Source of all values: a machine-learned model estimating the named method's output, not calculations or measurements. Some random noise has been added.

For Se occupying one Ge site at the interface of Ge(001) with an overlayer of CaSi (remark: an idealized interface), we find the estimated DFT-r2SCAN segregation energy (minimum dopant energy over interface sites minus its energy within the semiconductor) to be about -4.6 eV.
Property: binding energy (positive if they attract) (between neutral defects); system: silicon at the oxygen position paired with tellurium at the oxygen position (Si_O–Te_O) in copper(I) oxide (Cu2O) (Pn-3m); estimated DFT-HSE06 value: 0.1 eV.
According to estimated r2SCAN+rVV10, the work of separation (relaxed, with the impurity staying on whichever surface gives the lower energy) for the Cu(001)-on-Sr-terminated SrMoO₃(001) (cubic perovskite structure) interface carrying N at 10.2 atoms per nm² (remark: this method has passed no lab check, and failed one on pairs that react) equals 0.2 J/m2.
Modelling Nb(110) deposited over 10.5 atoms of B per square nanometre on Ta-terminated Ta₂B(001) (CuAl2 structure) (remark: not checked against measurements) with estimated DFT-r2SCAN, one finds that the relaxed adhesion energy (work per area to split the interface, minimized over which surface keeps the impurity) is 5.4 J/m2.
The capture energy (drop in energy on adding one neutral interstitial to the neutral cluster) obtained with estimated DFT-HSE06 for a single BeV defect in silicon (Si) with a single Nb interstitial attached is 3.2 eV.
The estimated DFT-HSE06 prediction for the binding energy (positive if they attract) (between neutral defects) of H on O's site next to interstitial H in α-quartz SiO2 (P3221) is 3.04 eV.
